Estimates, from a fitted model

Table. ML-estimated band gap energy [eV].
Cu2LaSe3: 1.22
OBiSCl2: 2.37
Ce3PSe5I2: 1.77
Rb2Sn2Br3I3: 1.73
Er2Si1.5Pt0.5O7: 3.40
Cu7GeS5I: 1.74
Gd2Mn2P3C8N19: 3.90
Cd0.98In0.02O: 2.56
Fe0.02Cd1.98NbO3N: 2.36
SrAg2SnSe4: 1.23
Cs2Cd0.1Hg5.9S7: 1.62
Ga0.3In0.7P: 1.71
Sr3GaHO4: 4.35
Si0.83Ge0.17: 1.01
YTa2Cl0.7Br0.3O4: 1.55
In0.21Ga0.79P: 2.24
Sr2WO4: 0.63
Hf0.92Zr0.08NF: 3.24
KBi3Se5: 0.48
TbZn2I5: 2.99
Sr1.6Ca0.4ZnO2Cl2: 3.95
Ti0.51Zr0.49O2: 3.61
KMgScTe3: 1.67
F2Ni0.2Zn0.8: 6.62
SrHgSiO4: 3.67
BaI2S11V2: 1.35
Na0.01K0.99LaS2: 3.80
Zn(CP)2: 3.01
Fm-3m Sn1.03Te0.6S0.4: 0.35
Nd4Nb2O11: 3.99
Cd0.99Zn0.01Te: 1.50
Cs3Yb3Ge7S20: 2.33